Calculated results with some random noise added

Crystal	Space group	Case	Functional	Remark	Result
4H-SiC	P63mc	P on Si's site next to a vacancy of Si	approximate HSE06	P_Si–v_Si can rearrange into a lower defect; v_Si(-4) may not be converged; v_Si can rearrange into a lower defect	binding energy for P_Si (q = +1) + Va_Si (q = -4) ⇌ (P_Si-Va_Si) (q = -3) (> 0 is attractive) 2.2 eV
monoclinic HfO2	P21/c	Si on Hf's site next to Si on Hf's site	approximate HSE06	-	binding energy for Si_Hf (q = -1) + Si_Hf (q = -1) ⇌ (Si_Hf-Si_Hf) (q = -2) (> 0 is attractive) 0.51 eV